Calculated results with some random noise added

crystal	symmetry	system	theory	result
4H-silicon carbide	-	Cl–Al defect pair (ClC–AlSi)	approximate HSE06	binding energy for Al_Si (q = -1) + Cl_C (q = +1) → (Al_Si-Cl_C) (q = 0) (positive = bound) 1.33 eV
diamond cubic silicon	#227	Si–Sn defect pair (Si_i–Sn_Si)	approximate HSE06	binding energy for neutral defects (positive = bound) 0.16 eV